Estimates, from a fitted model

# ML-estimated stiffness coefficient C33 [GPa]; ML-estimated thermal expansion coefficient α [10⁻⁶ K⁻¹]; ML-estimated enthalpy of formation [eV/atom]
Pr₃SnHg₃ 89, 15, -0.65
La₁.₆Sr₀.₄CuO₄ 251, 13, -2.83
NaLi₃Cr₂O₈ 90, 22, -2.06
SnGeTe₃ 38.1, 14, -0.19
Rb₃NaCr₂Se₈ 27.9, 28, -0.86
Tb0.02Er0.98 81, 11, -0.08
LiN₆ 31.7, 43, 0.29
hexagonal CoB₂ (#191) 473, 9, -0.17